compound; symmetry; case; functional; remark; result
monoclinic TcFe3Al4O16; C2/m; -; ML-r2SCAN; -; density 4.7 g/cm³
P63mc CdSe(10-10) on Pa-3 MgTe2(100); -; -; ML-r2SCAN+rVV10; -; interface dipole 0.2 eV
monoclinic V2La4O11; C2; -; ML-r2SCAN; -; estimated least direct gap with spin-orbit coupling 3.2 eV
monoclinic SeI3Cl; C2/m; -; ML-r2SCAN+rVV10; -; electron density of states mass 1.5 m_e
monoclinic Ir5Ge2; C2/c; -; ML-r2SCAN; -; unscreened plasma energy of free electrons 2.6 eV
rhombohedral BaTiF6(10-10)/orthorhombic PbZrO3(100) stack; -; -; ML-r2SCAN+rVV10; -; interface dipole -0.1 eV
tetragonal MnInSc6; P4/mmm; -; ML-r2SCAN; -; resistivity times mean free path along best axis 22 ×10⁻¹⁶ Ω m²
tetragonal BeCdTe2; P-4m2; N replacing Te (NTe), growth conditions most conducive to defect formation; ML-r2SCAN+rVV10 with HSE06 band edges; further charges may be stable; formation energy with Fermi level at valence band top (charge -1) 3.7 eV
orthorhombic CdBaOSe; Cmcm; -; ML-r2SCAN; -; highest phonon frequency 550 cm-1
tetragonal PtSr4Rh5; P4/mmm; -; ML-r2SCAN; -; absorption of a small sphere in water (400 to 700 nm) 24 μm²/μm³
monoclinic AlCa2; P2_1/m; -; ML-r2SCAN; -; interband ε2 (1.25 eV) 26
Ca2Ir2As2N; C2/m; -; ML-r2SCAN; -; largest spin moment within a sphere 0.2 μB